Machine-learning estimates, not calculations

| compound | method | remark | work of separation [J/m²] |
|---|---|---|---|
| monoclinic NbSb2(20-1)/cubic RuAl(111) | surrogate r²SCAN+rVV10 | - | 3.1 |
| orthorhombic CaBr2(110)/hexagonal BeO(10-10) | surrogate r²SCAN+rVV10 | - | 0.3 |
| P63/mmc Cr2AlC(0001) on Pm-3m SrTl(111) | surrogate r²SCAN+rVV10 | - | 2.4 |
| orthorhombic ZrPtGe(101)/cubic BaNbO3(100) | surrogate r²SCAN+rVV10 | - | 2 |
| cubic Sc3InN(110)/cubic CoGa(110) | surrogate r²SCAN+rVV10 | - | 2.3 |
| hexagonal Zn(0001)/trigonal HfS2(0001) | surrogate r²SCAN+rVV10 | this method failed a lab check: work of separation | 0.4 |
| Pd(001)/HfSi2(101) | surrogate r²SCAN+rVV10 | this method has passed no lab check, and failed one on pairs that react | 4.4 |
| cubic Rh(110)/rhombohedral Sr2NBr(10-14) | surrogate r²SCAN+rVV10 | this method failed a lab check: work of separation | 1.8 |
| cubic Nb(110)/cubic ScS(100) | surrogate r²SCAN+rVV10 | - | 2.2 |
| C2/m Ti8Se3(20-1) on P-6m2 LiPd(10-10) | surrogate r²SCAN+rVV10 | - | 3.8 |
| hexagonal Ru(0001)/tetragonal Mo2B(211) | surrogate r²SCAN+rVV10 | - | 5.4 |
| tetragonal Nb5Se4(100)/tetragonal Zr5Te4(100) | surrogate r²SCAN+rVV10 | - | 0.6 |
| Fd-3m TiW(110) [bcc (110)] on Pm-3m HfIr3(110) | surrogate r²SCAN+rVV10 | - | 6 |
| tetragonal FeNi(100)/cubic Ag(111) | surrogate r²SCAN+rVV10 | - | 3 |
| Cd(0001) on Si-ended Mo3Si(110) (A15 structure) | surrogate r²SCAN+rVV10 | this method has passed no lab check, and failed one on pairs that react | 1.4 |
| cubic PbS(111)/trigonal SrZn2P2(0001) | surrogate r²SCAN+rVV10 | - | 0.5 |
| hexagonal Tb(0001)/cubic V3Sb(111) | surrogate r²SCAN+rVV10 | - | 3.4 |
| tetragonal SrMoO4(001)/orthorhombic Bi2TeO5(100) | surrogate r²SCAN+rVV10 | - | 0.6 |
| Ce(111)/C-ended W2C(110) | surrogate r²SCAN+rVV10 | this method has passed no lab check, and failed one on pairs that react | 4.1 |
| cubic YbHg(100)/hexagonal AlTi4N3(0001) | surrogate r²SCAN+rVV10 | - | 3 |
| cubic K2Te(111)/orthorhombic PtF4(100) | surrogate r²SCAN+rVV10 | - | 1.9 |
| cubic AgBr(100)/tetragonal BaCu2O2(001) | surrogate r²SCAN+rVV10 | - | 0.9 |
| cubic Mo3Si(100)/cubic MgS(100) | surrogate r²SCAN+rVV10 | this method failed a lab check: work of separation | 1.2 |
| orthorhombic WTe2(001)/orthorhombic AlGaN2(010) [wurtzite (10-10)] | surrogate r²SCAN+rVV10 | this method failed a lab check: work of separation | 0.4 |